## Hf3NpAgO7 in Pm-3m, (211) facet
ML-r2SCAN results
electron work function: 3.42 eV

## A-type dysprosia, substitutional Zr on the Dy site
ML-DD-RSH-CAM results
remark: further charges may be stable; 4f levels left out
(+1/0) thermodynamic transition level above the valence band edge: 5.87 eV

## amorphous Al29Se12Si59
ML-r2SCAN+rVV10 results
remark: a learned potential made the glass
elastic modulus (E): 89 GPa

## Sr2Y2Se5 in P21/m, neutral Se-site vacancy, under selenium-rich conditions
ML-r2SCAN results
defect formation enthalpy ΔHf: 4.39 eV

## CoMnP2O7 in P21/c, at 300 K
ML-r2SCAN+U results
kL (no isotope scattering): 2.28 W/mK

## Nb30Ag2Ir5Pt3 in P1, (010) facet
ML-RPBE results
Ead of N using RPBE: -2.20 eV

## RbZn2(HPO4)(PO4) in P-1, substitutional C on the O site
ML-r2SCAN with HSE06 band edges results
remark: further charges may be stable
(0/-1) thermodynamic transition level above the valence band edge: 3.88 eV

## interface between amorphous Si0.3Sn0.7O2 and GaN
ML-r2SCAN with hybrid band edges results
remark: a learned potential made the glass; this method failed a lab check
electron barrier from GaN into Sn0.7Si0.3O2: -0.41 eV

## calcium hexaborate in C2
ML-r2SCAN results
me*: 0.66 m_0

## amorphous B18Co63Hf19
ML-r2SCAN results
remark: a learned potential made the glass; the modulus is about 15% above a fully relaxed glass's
elastic modulus (E): 165 GPa

## La2RuTaC in P-1
ML-r2SCAN results
bulk modulus B0: 83 GPa

## cubic BaF2(110)/trigonal CaZn2P2(0001)
ML-r2SCAN+rVV10 with HSE06 band edges results
hole barrier from BaF2 into CaZn2P2: -5.55 eV

## Sc2CuPtSClF4 in P21/c, S-site vacancy, in the growth regime where the defect forms most readily
ML-r2SCAN with HSE06 band edges results
remark: further charges may be stable
formation energy for EF in the middle of the band gap: 2.06 eV

## junction between GaP0.125As0.875 and MgSe0.125S0.875 on a (001) GaAs substrate
ML-HSE06 + spin-orbit coupling results
remark: this method failed a lab check
hole barrier from GaAs0.875P0.125 into MgS0.875Se0.125: 2.33 eV

## Cu9Nb3Ge in P-43m
ML-r2SCAN results
predicted E_gap: 0.00 eV

## RaSr4Se5 in C2/m
ML-HSE06 results
optical dielectric constant: 4.65

## amorphous Fe57Ta43 oxynitride with 12% N
ML-r2SCAN+rVV10 results
remark: a learned potential made the glass
mass density (ρ): 6.98 g/cc

## Zr5Pb3P in P63/mcm, (11-22) facet
ML-r2SCAN results
electron work function: 3.90 eV

## CuHfP2S6 in Cc
ML-r2SCAN results
shear modulus μ: 12.3 GPa

## Rb4IrO4 in C2/m
ML-GW (G0W0@r2SCAN) results
predicted E_gap: 2.77 eV

## FePd2Au in P4/mmm
ML-r2SCAN results
orientation-averaged linear expansion coefficient α(300 K): 13.9 10⁻⁶/K

## Sc5ZnGa3 in P63/mcm
ML-r2SCAN results
predicted E_gap: 0.00 eV

## Pd2Ga on an AlGaAs2(110) substrate
ML-r2SCAN with HSE06 band edges results
remark: this method failed a lab check
Schottky barrier Φn: 0.97 eV

## Ba2Ag2TeSeF2 in P4mm
ML-r2SCAN results
hole mass: 0.78 m_0